Machine-learning estimates for possibly hypothetical materials (not first-principles results):

Compound	Space group	Theory	σ_abs/V for a small spherical nanoparticle in water at λ = 700–1350 nm [μm²/μm³]
tetragonal TiPd4In3	I4/mmm	ML-r2SCAN	4.23
Sc4BiTe15Rh9	Pbam	ML-r2SCAN+rVV10	4.62
cubic W3In	Pm-3n	ML-r2SCAN	3.99
K3Cu8As2S8	Cmmm	ML-r2SCAN+rVV10	8.13
tetragonal Mg9In2Ga	P4/mmm	ML-r2SCAN	1.91
CaNb2V5B2	Cmmm	ML-r2SCAN	4.40
Ag2Bi2B4Sb2Pt5Rh5	Pmn21	ML-r2SCAN	4.58
orthorhombic Al2InS2	Pnma	ML-r2SCAN	7.36
tetragonal Hf2IrPt3	P4mm	ML-r2SCAN	5.24
rhombohedral YPdAuIn	R3m	ML-r2SCAN	4.51
orthorhombic WMnB	Pnma	ML-r2SCAN	3.46
tetragonal Mg2ZrRh	P4mm	ML-r2SCAN	5.94
monoclinic SrIrZn	C2/m	ML-r2SCAN	5.83
tetragonal Y2Ni3RuGa4	P-4m2	ML-r2SCAN	5.11
Ca3V8	Immm	ML-r2SCAN	4.88
orthorhombic Ba3AuN	Fmm2	ML-r2SCAN	14.6
Nb2Rh2Ni	C2/m	ML-r2SCAN	3.33
YNiSi	Pnma	ML-r2SCAN	6.99
monoclinic SrZn3Ge2	C2/m	ML-r2SCAN	3.92
hexagonal Ti5Cu3Si	P6_3/mcm	ML-r2SCAN	4.67
orthorhombic La5ZnHf2	Pbam	ML-r2SCAN	3.45
tetragonal Ta4N3	I4/mmm	ML-r2SCAN	4.04
tetragonal Gd6Ta3Mn7Mo6C18	P4_2/mmc	ML-r2SCAN	5.15
tetragonal Sr2Al4Ga3Ge	P-4m2	ML-r2SCAN	5.03